Estimates for ideal, clean interfaces

With estimated r²SCAN+rVV10, we obtain for NbIr₃ (100) grown on Sb₂Se₃ (100) (remark: this method failed a lab check: work of separation) a work of separation (WoS) of 2.9 J/m2.
Calculations on Ti (101̄0) grown on YPO₄ (110) with estimated r²SCAN+rVV10 (remark: this method failed a lab check: work of separation) yield a work of separation (WoS) of 1.9 J/m2.
With estimated r²SCAN+rVV10, we obtain for TiRu (110) grown on CuGaO₂ (011̄2) (remark: this method failed a lab check: work of separation) a work of separation (WoS) of 2.2 J/m2.
With estimated r²SCAN+rVV10, we obtain for Im-3m Fe(110) on F-43m InAs(110) (remark: this method failed a lab check: work of separation) a work of separation (WoS) of 2.1 J/m2.
Calculations on Cu₂SnTe₃ (010) grown on ZrSi₂ (001) with estimated r²SCAN+rVV10 yield a work of separation (WoS) of 1.1 J/m2.
With estimated r²SCAN+rVV10, we obtain for Al (100) grown on LaRu₂ (100) a work of separation (WoS) of 3.6 J/m2.
Calculations on SrS (100) grown on Cu₂CdGeSe₄ (001) with estimated r²SCAN+rVV10 yield a work of separation (WoS) of 0.6 J/m2.
With estimated r²SCAN+rVV10, we obtain for AgGaTe₂ (110) grown on SnSe (100) (Pnma) a work of separation (WoS) of 0.3 J/m2.
With estimated r²SCAN+rVV10, we obtain for P63/mmc PtSn(10-11) on Cmcm BaZnOS(001) (remark: this method failed a lab check: work of separation) a work of separation (WoS) of 1.1 J/m2.
With estimated r²SCAN+rVV10, we obtain for R-3m PtTe(0001) on P63mc BeO(10-10) (remark: this method failed a lab check: work of separation) a work of separation (WoS) of 0.3 J/m2.
With estimated r²SCAN+rVV10, we obtain for HfC (100) grown on NdCd (111) a work of separation (WoS) of 1.9 J/m2.
Calculations on PtSe₂ (0001) grown on PdSb₂ (110) with estimated r²SCAN+rVV10 yield a work of separation (WoS) of 0.7 J/m2.
With estimated r²SCAN+rVV10, we obtain for SrS₂ (112) grown on KHoS₂ (101̄4) a work of separation (WoS) of 0.7 J/m2.
Calculations on ThIr₅ (112̄1) grown on InF₃ (0001) with estimated r²SCAN+rVV10 (remark: this method failed a lab check: work of separation) yield a work of separation (WoS) of 1.7 J/m2.
Calculations on Ce (001)/MgF₂ (110) with estimated r²SCAN+rVV10 (remark: this method failed a lab check: a work of adhesion's change between two substrates) yield an interfacial cleavage energy of 0.8 J/m2.
Calculations on As₂Se₃ (010) grown on Rb₂P₃ (111) with estimated r²SCAN+rVV10 yield a work of separation (WoS) of 0.5 J/m2.
With estimated r²SCAN+rVV10, we obtain for Cmcm TlI(111) on P-3m1 BaMg2P2(10-11) a work of separation (WoS) of 0.4 J/m2.
Calculations on HfSiS (001) grown on IrO₂ (110) with estimated r²SCAN+rVV10 yield a work of separation (WoS) of 1 J/m2.
Calculations on Rh(111) on W5Si3(101) (W5Si3 structure) with estimated r²SCAN+rVV10 (remark: this method has passed no lab check, and failed one on pairs that react) yield an interfacial cleavage energy of 5.4 J/m2.
With estimated r²SCAN+rVV10, we obtain for MoB₂ (101̄4) grown on SnS (100) (remark: this method failed a lab check: work of separation) a work of separation (WoS) of 0.9 J/m2.
With estimated r²SCAN+rVV10, we obtain for PtIn₂ (111) grown on RbLuS₂ (101̄4) (remark: this method failed a lab check: work of separation) a work of separation (WoS) of 0.6 J/m2.
With estimated r²SCAN+rVV10, we obtain for Fm-3m VH2(111) on Cmcm NbB(001) a work of separation (WoS) of 3.1 J/m2.
Calculations on Zr₃Te (110) grown on RbLuO₂ (0001) with estimated r²SCAN+rVV10 (remark: this method failed a lab check: work of separation) yield a work of separation (WoS) of 0.4 J/m2.
Calculations on Ta₂Si (112) grown on KInTe₂ (100) with estimated r²SCAN+rVV10 (remark: this method failed a lab check: work of separation) yield a work of separation (WoS) of 1.6 J/m2.
With estimated r²SCAN+rVV10, we obtain for Pd (111) grown on GaF₃ (0001) (remark: this method failed a lab check: work of separation) a work of separation (WoS) of 1.3 J/m2.
With estimated r²SCAN+rVV10, we obtain for TaTe₄ (100) grown on Ca₄Bi₂O (001) (remark: this method failed a lab check: work of separation) a work of separation (WoS) of 0.5 J/m2.
With estimated r²SCAN+rVV10, we obtain for Ni (111) grown on InF₃ (011̄2) (remark: this method failed a lab check: work of separation) a work of separation (WoS) of 1 J/m2.
Calculations on Na (100) grown on Ca₄As₂O (101) with estimated r²SCAN+rVV10 (remark: this method failed a lab check: work of separation) yield a work of separation (WoS) of 0.6 J/m2.
With estimated r²SCAN+rVV10, we obtain for SmRh (111) grown on TaO₂ (100) a work of separation (WoS) of 2.2 J/m2.
With estimated r²SCAN+rVV10, we obtain for LaMg₃ (110) grown on GaP (110) (remark: this method failed a lab check: work of separation) a work of separation (WoS) of 1.9 J/m2.
Calculations on MnO₂ (100) grown on Ge (111) with estimated r²SCAN+rVV10 yield a work of separation (WoS) of 1.6 J/m2.
With estimated r²SCAN+rVV10, we obtain for Tm (0001) grown on ZrIr₃ (111) a work of separation (WoS) of 4.2 J/m2.